Within ML-r2SCAN meta-GGA, Hg3 In9 Mg3 Zn18 Zr2 (P4/mmm, No. 123) is found to have a shear modulus G of 22 GPa.

Hf3 Pt2 Zr1 (P4mm, No. 99) was studied in ML-r2SCAN meta-GGA, where its shear modulus G equals 64 GPa.